Q: What does ML-DFT-r2SCAN give for tetragonal Bi2 Br1 O4 Sm1 (#123)?
A: The F_vib(600 K) is -119 meV/atom.

Q: What does ML-DFT-r2SCAN give for cubic AgPd4Se8 (silver palladium selenide) (#216)?
A: The C_abs/V of a small sphere in water (700–1350 nm) is 4.37 μm²/μm³.

Task: estimate the ML-DFT-r2SCAN result for tetragonal Ge2 La3 Zn1 (#123).
Answer: hydrostatic bulk modulus 57 GPa

Q: What does ML-HSE06 with spin–orbit coupling give for the Zn0.125Cd0.875S0.1875Se0.8125/GaSb interface on a (110) GaSb substrate?
A: The estimated band gap Eg of Zn0.125Cd0.875S0.1875Se0.8125 is 1.44 eV.